Surrogate-model predictions for real and hypothetical materials (not calculations):

compound  space group  theory  refractive index in the long-wavelength limit
NaSbO₃  #227  ML-r²SCAN shifted to the HSE06 gap  1.76